PtSi on F-terminated diamond(001)
functional: ML-r2SCAN with HSE06 band edges
remark: this method failed a lab check
electron barrier: 1.60 eV

Ti6NbIn5 (Cmmm)
functional: ML-DFT-r2SCAN
estimated band gap: 0.00 eV

interface between CuPd(110) and CaZrO3(001)
functional: ML-r2SCAN+rVV10 with HSE06 band edges
electron barrier: 2.34 eV

2L-MnBi2Te4
functional: ML-r2SCAN+rVV10
remark: this method failed a lab check
work of separation: 0.301 J/m²

Tl3TaTe4 (Pnma)
functional: ML-r2SCAN+rVV10
shear modulus: 7.1 GPa

Pd2Ga on ZnSe(110)
functional: ML-DFT-r2SCAN
interface energy: 1.11 J/m²

KAgMnI4 (I-4)
functional: ML-r2SCAN+U+rVV10 and PBEsol+U
electronic permittivity: 4.02

GaAs5 (Pbam), (100) slab
functional: ML-r2SCAN+rVV10
surface energy: 0.23 J/m²

Ti12Mn3Ni6Ru10Rh5 (I-4m2), (116) slab
functional: ML-DFT-r2SCAN
surface energy: 2.59 J/m²

AgTeTaO6 (I41/acd), evaluated at temperature T = 300 K
functional: ML-DFT-r2SCAN
isotopically pure lattice thermal conductivity: 2.27 W/(m K)

Na3MoO4Cl (P4/nmm), (112) slab, from the bulk band edges
functional: ML-DFT-r2SCAN
ionization energy: 6.13 eV

KNb12C8Se8 (P3m1), (10-10) slab
functional: ML-DFT-r2SCAN
adsorption energy of H by r2SCAN: -0.72 eV